Estimated by a model fitted to DFT

Im-3m Nb(110) on Pm-3m Ca3PN(110) / ML-predicted r²SCAN+rVV10 (remark: this method failed a lab check: work of separation) / ideal work of separation (W$_{sep}$) 1.49 J/m^2
Pm$\bar{3}$m TbHg(100) with an I4/mmm Pt$_2$Si(101) overlayer / ML-predicted r²SCAN+rVV10 / ideal work of separation (W$_{sep}$) 3.55 J/m^2
P$\bar{3}$m1 MgBe$_2$N$_2$(0001) with a Fm$\bar{3}$m SnF$_3$(100) overlayer / ML-predicted r²SCAN+rVV10 / ideal work of separation (W$_{sep}$) 0.55 J/m^2
Pnma CaMnO$_3$(010) with an Im$\bar{3}$m Nb(100) overlayer / ML-predicted r²SCAN+rVV10 (remark: this method failed a lab check: work of separation) / ideal work of separation (W$_{sep}$) 3.9 J/m^2
Be(0001)–ZnTiO$_3$(10$\bar{1}$4) interface / ML-predicted r²SCAN+rVV10 (remark: this method failed a lab check: a work of adhesion's change between two substrates) / separation work 1.39 J/m^2
P2$_1$/m ZrSe$_3$(001) with a Cmcm Y$_3$Ge$_4$(001) overlayer / ML-predicted r²SCAN+rVV10 (remark: this method failed a lab check: work of separation) / ideal work of separation (W$_{sep}$) 1.25 J/m^2
Pnma CsPbBr$_3$(010) with a P6$_3$/mcm Sc$_5$Ge$_3$(10$\bar{1}$0) overlayer / ML-predicted r²SCAN+rVV10 (remark: this method failed a lab check: work of separation) / ideal work of separation (W$_{sep}$) 1.39 J/m^2
Fm-3m Al(111) on Fd-3m CoAl2O4(111) / ML-predicted r²SCAN+rVV10 (remark: this method failed a lab check: work of separation) / ideal work of separation (W$_{sep}$) 1.51 J/m^2
I4/mmm MoSi$_2$(001) with a Pm$\bar{3}$m TiRe(111) overlayer / ML-predicted r²SCAN+rVV10 / ideal work of separation (W$_{sep}$) 5.38 J/m^2
P63/mmc WSe2(0001) on Fm-3m NaCl(100) / ML-predicted r²SCAN+rVV10 / ideal work of separation (W$_{sep}$) 0.25 J/m^2
P2/c ScNbO$_4$(11$\bar{1}$) with a R$\bar{3}$m MoB$_2$(10$\bar{1}$4) overlayer / ML-predicted r²SCAN+rVV10 (remark: this method failed a lab check: work of separation) / ideal work of separation (W$_{sep}$) 1.47 J/m^2
P6$_3$/mmc Ti$_2$GaN(0001) with a Fd$\bar{3}$m TiW(111) [bcc (111)] overlayer / ML-predicted r²SCAN+rVV10 / ideal work of separation (W$_{sep}$) 4.53 J/m^2